Approximate values: calculated results with some random noise added.

Note on Fe substituting for Ga or In at the In₀.₅Ga₀.₅P/GaAs(001) interface (incorporated dose: 1.56x10^14 at/cm2): E_seg (relative to bulk GaAs) with approximate r²SCAN is about -0.2 eV.
With the approximate HSE06 functional, the E_seg (relative to bulk In₀.₅Ga₀.₅As) for C substituting for As or P at the In₀.₅Ga₀.₅As/InP(001) interface (incorporated dose: 1.43x10^14 at/cm2) works out to 0.1 eV.
Modelling As substituting for Ge or Si at the Si₀.₅Ge₀.₅/Si(110) heterointerface (incorporated dose: 1.19x10^14 at/cm2) (remark: the alloy is an ordered stand-in) with approximate r²SCAN, one finds that the interfacial segregation energy (Si bulk reference) is 0.06 eV.
Applied to the Al₀.₅Ga₀.₅As/GaAs(001) heterojunction with an interfacial Sb_As defect (incorporated dose: 1.56x10^14 at/cm2), approximate r²SCAN gives the E_seg (relative to bulk Al₀.₅Ga₀.₅As) as about -0.14 eV.
The predicted interfacial segregation energy (Ge bulk reference) for the Cl interstitial at the interface between Si₀.₅Ge₀.₅ and the Ge(001) substrate (incorporated dose: 0.78x10^14 at/cm2) (remark: the alloy is an ordered stand-in), using approximate r²SCAN, is about -0.2 eV.
According to approximate HSE06, the E_seg (relative to bulk GaN) for S in place of N at the interface of In0.25Ga0.75N on GaN(0001) (2.85×10¹⁴ per cm²) equals -0.5 eV.
In this work, the E_seg (relative to bulk Si₀.₂₅Ge₀.₇₅) for As in place of Ge or Si at the interface of Ge on Si0.25Ge0.75(001) (1.59×10¹⁴ per cm²) (remark: the alloy is an ordered stand-in) at the approximate r²SCAN level is about 0.02 eV.
